Estimated by a model fitted to DFT

[estimated r²SCAN+rVV10] cubic KCl(100)/sillenite Bi12GeO20(100) stack: work of separation = 0.39 J/m²